Learned estimates of DFT results for real and hypothetical materials (not first-principles results).

| Compound | Symmetry | Case | Functional | Remark | Result |
|---|---|---|---|---|---|
| Te0.75Nb0.25O2.125 glass | - | - | ML-r2SCAN+rVV10 | a learned potential made the glass | mass density ρ_m 5.3 g/cm3 |
| SrCr6Ge13Au3 | P-6 | - | ML-DFT (r2SCAN) | - | E_f 0.0 eV/atom |
| triclinic Ca2CdGeO5 | P1 | (011) face, from the bulk band edges | ML-DFT (r2SCAN) | - | valence band maximum below the vacuum level 5.1 eV |
| Ca4AsP7O24 | P21 | - | ML-DFT (r2SCAN) | - | r2SCAN-calculated ε_inf 2.6 |
| P63/mmc Ti3Al(0001) on Pnma Sr2Si(100) | - | - | ML-r2SCAN+rVV10 | this method failed a lab check | work of separation per unit area 1.5 J/m^2 |
| AgZn2BTe4 | I-42m | at 300 K | ML-r2SCAN+rVV10 | - | isotopically pure lattice thermal conductivity 4 W m-1 K-1 |
| Fe0.78Zr0.14Te0.08 glass | - | - | ML-DFT (r2SCAN) | a learned potential made the glass; the modulus is about 15% above a fully relaxed glass's | elastic modulus 110 GPa |
| orthorhombic GeTeS | I212121 | - | ML-r2SCANh | without LO-TO splitting | highest optical phonon frequency at Γ 371 cm⁻¹ |
| bismuth-II | - | dilute Cu solute | ML-r2SCAN+rVV10 | - | solution energy relative to the elemental solute 1.1 eV |
| P42/mnm MgTa2O6(100)/Fm-3m Al(111) interface | - | - | ML-r2SCAN+rVV10 | this method failed a lab check | work of separation per unit area 1.2 J/m^2 |
| TiAl(101) on BN(110) (zinc blende structure) | - | - | ML-r2SCAN+rVV10 with HSE06 band edges | - | n-type Schottky barrier 3.1 eV |
| amorphous Si53Al47 oxynitride with 5% N | - | - | an ML model of a learned potential | - | ρ_mass 2.5 g/cm3 |
| monoclinic K2CoBr2F2 | C2 | - | ML-r2SCAN+U | - | incompressibility 26 GPa |
| Cu0.15Y0.13B0.72 glass | - | - | ML-DFT (r2SCAN) | a learned potential made the glass | mass density ρ_m 5.3 g/cm3 |
| orthorhombic BiAlGeO5 | Pbam | - | ML-DFT (r2SCAN) | - | m_h* 1.3 m_e |
| Ta/BeTe(001) | - | - | ML-DFT (r2SCAN) | - | interface energy E_int 1.0 J/m^2 |